Within ML-r²SCAN, V6RuRh5 [P2/m] is found to have a plasma frequency of 3.32 eV.
Within ML-r²SCAN, Ba2Zn3In5 [Ibam] is found to have a plasma frequency of 4.36 eV.
HfRh5 [Cmmm] was studied in ML-r²SCAN, where its plasma frequency equals 5.09 eV.
Within ML-r2SCAN+rVV10, Cu4CrSe5 [R3m] is found to have a plasma frequency of 2.00 eV.
Ba3Ni6Ag9Bi8Pt2 [P-6] was studied in ML-r2SCAN+rVV10, where its plasma frequency equals 2.92 eV.
Sc3SiO2 [C2/m] was studied in ML-r²SCAN, where its plasma frequency equals 3.06 eV.
Within ML-r²SCAN, Ba2Mg5Pb3 [P-4m2] is found to have a plasma frequency of 2.58 eV.
Within ML-r²SCAN, MgZr2CrSnPt [Pmm2] is found to have a plasma energy ħω_p (r2SCAN) of 2.25 eV.